crystal & symmetry & system & theory & remark & result \\
\hline
amorphous C95H5 at 3.182 g/cm³ & - & - & ML-r2SCAN+rVV10 & a learned potential made the glass & formation energy per atom (E$_{form}$) 0.6 eV atom⁻¹ \\
a-Si$_{0.42}$B$_{0.52}$O$_{0.06}$ (2.334 g/cm3) & - & - & ML-r2SCAN+rVV10 & a learned potential made the glass & formation energy per atom (E$_{form}$) 0.1 eV atom⁻¹ \\
YO(NO$_{3}$) & Ia-3 & - & ML-r2SCAN and r2SCAN+rVV10 & - & static relative permittivity 8 \\
MoI$_{2}$ (2L) & - & - & ML-r2SCAN+rVV10 & this method failed a lab check & separation work 0.22 J/m2 \\
a-TiBaO$_{x}$N$_{y}$ (Ti:Ba = 59:41, O:N = 66:34) & - & - & ML-r2SCAN with HSE06's shift & a learned potential made the glass; this method failed a lab check & estimated optical band gap (Tauc) 3.4 eV \\
Ag$_{3}$Hf$_{2}$F$_{14}$ & C2/m & - & ML-DFT-r2SCAN & - & effective mass of holes 4 mₑ \\
In(101) on W2C(111) (ζ-Fe2N structure) & - & - & ML-r2SCAN+rVV10 & this method failed a lab check & work of interfacial separation per unit area 2.4 J/m2 \\
Cu(111)/AlWO$_{4}$(20-1) & - & - & ML-r2SCAN+rVV10 with HSE06 band edges & this method failed a lab check & Schottky barrier height for electrons 0.4 eV \\
ThO$_{2}$ (1 1 1) surface & Pa-3 & - & ML-DFT-r2SCAN & - & IP 6.0 eV \\
Re(0001) on BiOCl(001) (matlockite structure) & - & - & ML-r2SCAN+rVV10 with HSE06 band edges & - & Schottky barrier height for electrons -0.1 eV \\
TaPt3 & Pmmn & - & ML-DFT-r2SCAN & - & plasma energy ħω_p 3.6 eV \\
C$_{12}$H$_{8}$F$_{6}$O$_{3}$ & P-1 & - & ML-r2SCAN+rVV10 & - & effective mass of electrons 7 mₑ \\
PtTiSnO$_{6}$ & P2$_{1}$/c & - & ML-r2SCAN+rVV10 & - & estimated E$_{g}$ 1.4 eV \\
SrSn$_{2}$Si$_{2}$ & I4/mmm & - & ML-DFT-r2SCAN & - & average linear thermal expansion coefficient at 300 K 18 ppm/K \\
MoCo$_{2}$Al$_{3}$ & P4/mmm & - & ML-DFT-r2SCAN & - & K$_{0}$ 175 GPa \\
La$_{8}$RhSb$_{2}$ & C2/m & - & ML-DFT-r2SCAN & - & formation energy per atom -0.7 eV atom⁻¹ \\
junction between In$_{x}$Ga$_{1-x}$P (x = 0.6875) and MgS$_{0.125}$Se$_{0.75}$Te$_{0.125}$, pseudomorphic on InP(001) & - & - & ML-HSE06+SOC & this method failed a lab check & hole barrier from In$_{0.6875}$Ga$_{0.3125}$P into MgS$_{0.125}$Se$_{0.75}$Te$_{0.125}$ 1.0 eV \\
Ca$_{6}$HfO$_{8}$ & Fm-3m & N substituting for O & ML-DFT-HSE06 & further charges may be stable & (+/0) level relative to the valence band maximum 1.4 eV \\
Bi$_{2}$Sn$_{2}$O$_{7}$ & Fd-3m & - & ML-TASK & - & estimated E$_{g}$ 3.7 eV \\
C2/m As2Te3(001) on I-42m Cu2ZnGeSe4(001) & - & - & ML-r2SCAN+rVV10 with HSE06 band edges & - & hole barrier from As$_{2}$Te$_{3}$ into Cu$_{2}$ZnGeSe$_{4}$ 0.0 eV \\
Al$_{2}$Ge$_{2}$O$_{7}$ & C2/c & interstitial H atom, growth conditions most conducive to defect formation & ML-r2SCAN with HSE06 band edges & further charges may be stable & formation energy (E$_{F}$ = E$_{g}$/2) 0.4 eV \\
Ta$_{2}$Se/1L phosphorene junction & - & - & ML-r2SCAN+rVV10 with HSE06 band edges & this method failed a lab check & Schottky barrier height for electrons 0.3 eV \\
ZrS$_{3}$(001) with a Sr$_{4}$P$_{2}$O(001) overlayer & - & - & ML-r2SCAN+rVV10 with HSE06 band edges & - & hole barrier from Sr$_{4}$P$_{2}$O into ZrS$_{3}$ 1.3 eV \\
TiFeSi$_{4}$ & P1 & - & ML-r2SCAN, quasi-harmonic to first order & - & mean linear thermal expansion coefficient at 300 K from r2SCAN 8 ppm/K \\